formula  symmetry  functional  bulk modulus B [GPa]
MgCrAu14  P-6  ML-r²SCAN  142
Co4Ge3Si  R3  ML-r²SCAN  192
tetragonal Fe2CoP4IrPd4  P-4m2  ML-r²SCAN  176
trigonal Rb3VGa2B2Pd6  P-3  ML-r²SCAN  36.5
Zn3Ta2O8  Pnma  ML-r2SCAN+U  114
rhombohedral CdPr4As4Se  R3m  ML-r²SCAN  68
YTh2Co7  P63/mmc  ML-r²SCAN  116
cubic Fe2Ge3Pd12Ru3Se3  F-43m  ML-r²SCAN  160
monoclinic Au7Zn3  C2/m  ML-r²SCAN  140
monoclinic Sr3Zn2Si2  C2/m  ML-r²SCAN  39.0
monoclinic Ti7CrC8  C2/m  ML-GGA-PBEsol  270
cubic ZrCo4Zn  F-43m  ML-r²SCAN  165
trigonal Sr9In3Os2Pd4N3  P3m1  ML-r2SCAN+rVV10  50.7
trigonal Nd3HgHf3SbO14  P3_121  ML-r²SCAN  166
orthorhombic La3GaTe6  Cmc2_1  ML-r²SCAN  37.9
Sr3SeO6  P-1  ML-r²SCAN  105